compound & functional & remark & result \\
\hline
AlGaAs (6.25% Al)/In$_{0.4375}$Al$_{0.4375}$Ga$_{0.125}$P interface on In$_{0.1875}$Ga$_{0.8125}$As(001) & ML-HSE06+SOC & this method failed a lab check & valence-band edge of Al$_{0.0625}$Ga$_{0.9375}$As above that of In$_{0.4375}$Al$_{0.4375}$Ga$_{0.125}$P 0.65 eV \\
CdTe/CdSeTe (50% Te) interface on CdSe$_{0.6875}$Te$_{0.3125}$(001) & ML-HSE06+SOC & this method failed a lab check & valence-band edge of CdTe above that of CdSe$_{0.5}$Te$_{0.5}$ 0.38 eV \\
GeSn (12.5% Sn)/Si$_{0.5}$Ge$_{0.40625}$Sn$_{0.09375}$ interface on Ge(110) & ML-HSE06+SOC & this method failed a lab check & valence-band edge of Ge$_{0.875}$Sn$_{0.125}$ above that of Si$_{0.5}$Ge$_{0.40625}$Sn$_{0.09375}$ 0.52 eV \\
In$_{0.25}$Ga$_{0.75}$As$_{0.1875}$Sb$_{0.8125}$/AlGaAs (81.25% Al) interface on InP(001) & ML-HSE06+SOC & this method failed a lab check & valence-band edge of In$_{0.25}$Ga$_{0.75}$As$_{0.1875}$Sb$_{0.8125}$ above that of Al$_{0.8125}$Ga$_{0.1875}$As 1.11 eV \\